Surrogate-model predictions for real and hypothetical materials (not simulated directly).

| crystal | symmetry | method | ρ(300 K) [μΩ·cm] |
|---|---|---|---|
| Pd2Si2Y | No. 139 | ML-r²SCAN | 14.2 |